# Estimates from a network trained on simulations for known or invented materials

Task: estimate the ML-r²SCAN+rVV10 with HSE06 band edges result for Pmmn Ag3Sn(100) on Cmc21 Mg2PN3(100) (remark: this method failed a lab check).
Answer: E_c − E_F at the interface 3.57 eV

Q: What does ML-HSE06 give for a lithium vacancy defect in Li4CaP2 (R-3m) (remark: further charges may be stable)?
A: The ε(-/0) − E_v is 0.01 eV.

Q: What does ML-r2SCAN give for LiNb3O8 (lithium triniobate) (Cmcm) (remark: without LO-TO splitting)?
A: The highest phonon wavenumber at q = 0 (without LO–TO splitting) is 953 cm^-1.

Task: estimate the ML-r2SCAN result for TiZn3 on InP(001).
Answer: interfacial energy σ 0.30 J/m2

Q: What does ML-r²SCAN+rVV10 with HSE06 band edges give for Ba3GeO (010) with a SrF2 (110) overlayer?
A: The valence band lineup (SrF2 measured from Ba3GeO) is -6.99 eV.

Q: What does ML-r²SCAN with HSE06 band edges give for Nb3Ir/BeTe (001) (remark: this method failed a lab check)?
A: The E_c − E_F at the interface is 2.06 eV.

Q: What does ML-r2SCAN give for Al2Cd5Cu2Te5S4(001) (C2)?
A: The valence band maximum below the vacuum level is 5.30 eV.

Task: estimate the ML-r²SCAN+U result for KGaTi2SiO8 (P-1).
Answer: shear modulus of elasticity 32.9 GPa

Q: What does ML-r²SCAN+rVV10 give for In (101) deposited on KCl (001) (rock salt type) (remark: this method failed a lab check)?
A: The ideal work of separation is 0.25 J/m2.

Q: What does ML-r²SCAN+rVV10 give for Al0.82Hf0.12La0.06O1.56 glass (remark: a learned potential made the glass)?
A: The modulus of elasticity in tension is 147 GPa.

Q: What does ML-r²SCAN+rVV10 give for In0.56Ga0.27Mg0.11Zn0.06O1.415 glass (remark: a learned potential made the glass)?
A: The material density is 6.10 g/cm^3.

Task: estimate the ML-PBEsol result for SrCu9In2(101) (I41/amd).
Answer: vacuum work function 3.46 eV